amorphous Y2Zr2O7/1L-MoS2 interface by ML-r2SCAN with hybrid band edges (remark: a learned potential made the glass; this method failed a lab check) -> electron barrier 2.91 eV
amorphous Si0.6Sn0.4O2 on Ge by ML-r2SCAN with hybrid band edges (remark: a learned potential made the glass; this method failed a lab check) -> electron barrier 1.41 eV
amorphous Dy0.7B0.3O1.5/GaN interface by ML-r2SCAN with hybrid band edges (remark: a learned potential made the glass; this method failed a lab check; 4f levels left out) -> electron barrier 2.12 eV
amorphous Al0.7Ta0.3O1.8/1L-MoSe2 interface by ML-r2SCAN with hybrid band edges (remark: a learned potential made the glass; this method failed a lab check) -> electron barrier 1.42 eV
amorphous Tb2O3/1L-WSe2 interface by ML-r2SCAN with hybrid band edges (remark: a learned potential made the glass; this method failed a lab check; 4f levels left out) -> electron barrier 2.51 eV
amorphous TaYO4 on GaSb by ML-r2SCAN with hybrid band edges (remark: a learned potential made the glass; this method failed a lab check) -> electron barrier 1.86 eV
amorphous Nd0.5Be0.5O1.07N0.12/GaN interface by ML-r2SCAN with hybrid band edges (remark: a learned potential made the glass; this method failed a lab check; 4f levels left out) -> electron barrier 1.60 eV
amorphous Sc0.8Ti0.2O1.6 on monolayer WS2 by ML-r2SCAN with hybrid band edges (remark: a learned potential made the glass; this method failed a lab check) -> electron barrier 1.75 eV
amorphous Si0.8B0.2O1.38N0.35/GaN interface by ML-r2SCAN with hybrid band edges (remark: a learned potential made the glass; this method failed a lab check) -> electron barrier 3.84 eV
amorphous Si0.8Mg0.2O1.8/1L-WSe2 interface by ML-r2SCAN with hybrid band edges (remark: a learned potential made the glass; this method failed a lab check) -> electron barrier 2.08 eV
amorphous Y0.6Zn0.4O1.3/GaN interface by ML-r2SCAN with hybrid band edges (remark: a learned potential made the glass; this method failed a lab check) -> electron barrier 0.60 eV
amorphous Hf0.9B0.1O1.42N0.35/SiGe interface by ML-r2SCAN with hybrid band edges (remark: a learned potential made the glass; this method failed a lab check) -> electron barrier 1.69 eV